Values estimated by a neural network for known or invented materials:

Q: What does ML-DFT-HSE06 give for the indium cerium tin oxide InCeSnO6 (P-31c, trigonal)?
A: The index of refraction is 2.14.

Q: What does ML-DFT-HSE06 give for Gd(OH)2Cl (P21/m, monoclinic)?
A: The index of refraction is 1.80.

Task: estimate the ML-DFT-HSE06 result for Ca4Zr3Ta4Si9O38 (P-1, triclinic).
Answer: index of refraction 1.80

Q: What does ML-DFT-HSE06 give for SrNd2WO7 (P21/c)?
A: The index of refraction is 2.03.